Predictions of a model fitted to DFT.

We ran ML-r²SCAN on tetragonal Al2SClF4 in I-4m2, no. 119 and found that its r2SCAN high-frequency relative permittivity is 2.7. When BaZr(AsO4)2 in P-3 is calculated with ML-r²SCAN, the clamped-ion dielectric permittivity ε(∞) is 3.1. When orthorhombic LiAuS in Fddd, no. 70 is calculated with ML-HSE, the clamped-ion dielectric permittivity ε(∞) is 5.9. When cubic Ca2YNbO6 in Fm-3m, no. 225 is calculated with ML-r²SCAN, the r2SCAN high-frequency relative permittivity is 4.2.